Learned estimates of DFT results for known or invented materials (not simulated directly)

Task: estimate the ML-r²SCAN+rVV10 with HSE06 band edges result for InN(101̄0) with a Bi₂Se₃(0001) overlayer.
Answer: VBO (Bi₂Se₃ relative to InN) 0.15 eV

Q: What does ML-r²SCAN+rVV10 give for Au(111) grown on GaP(110) (remark: this method failed a lab check)?
A: The ideal work of separation is 1.33 J m⁻².